A fitted model's guesses for known or invented materials

ML-r2SCAN+rVV10 run on CN glass (atomic ratio C:N = 73:27, 2.084 g/cc) (remark: a learned potential made the glass) finished: ΔEf = 0.17 eV/atom
ML-r2SCAN run on GdGaAg in P63/mmc, (10-13) surface finished: vacuum work function = 3.39 eV
ML-r2SCAN with HSE06 band edges run on V3Rh on α-Ga2O3(0001) (remark: this method failed a lab check) finished: electron injection barrier = 0.30 eV
ML-r2SCAN run on TiSi2 in P6222, (0001) surface finished: vacuum work function = 3.75 eV
ML-r2SCAN with HSE06 band edges run on AlGaN₂ (0001)/Mo₂N interface (remark: this method failed a lab check) finished: electron injection barrier = 1.81 eV
ML-r2SCAN+rVV10 run on Si–B–O–N glass (37 at.% Si, 5 at.% B, 11 at.% O and 47 at.% N) (remark: a learned potential made the glass) finished: elastic modulus (E) = 221 GPa
an ML model of a learned potential run on amorphous Si85Al8La7 oxynitride with 19% N finished: mass density (ρ) = 2.77 g cm⁻³
ML-r2SCAN run on C₁₅H₁₁NO₂ in No. 2, (0 0 1) surface finished: ionization energy = 5.21 eV
ML-r2SCAN+rVV10 run on Zr–Hf–Y–O–N glass (23.8 at.% Zr, 8.2 at.% Hf, 3.6 at.% Y, 54.8 at.% O and 9.7 at.% N) (remark: a learned potential made the glass) finished: ΔEf = -3.37 eV/atom
ML-r2SCAN+rVV10 run on monoclinic Pd₇Se₂ (100)/rhombohedral LaAlO₃ (0001) stack (remark: this method failed a lab check) finished: work of separation W_sep = 1.06 J/m^2
ML-r2SCAN with HSE06 band edges run on Ca₂Mg₂GeSi in No. 99, Au_Mg defect, in the growth that favours it most (remark: further charges may be stable) finished: ΔHf (EF = E_VBM + Eg/2) = 1.14 eV
ML-HSE06 run on NaCaCuBiF10 in I4/mcm, (100) surface, from the bulk band edges finished: ionization energy = 10.15 eV
ML-r2SCAN run on Ce2FeCuSn2 in P-4m2 finished: G-modulus = 34.4 GPa
ML-HSE06 run on RbK₂SiBr₆ in No. 1 finished: estimated band gap Eg = 3.43 eV
ML-r2SCAN run on AuNi5Al2 in Pna21, (010) surface finished: vacuum work function = 4.71 eV
ML-r2SCAN+rVV10 run on Cs₂TeI₄ in No. 123, (1 0 0) surface, from the bulk band edges finished: ionization energy = 5.16 eV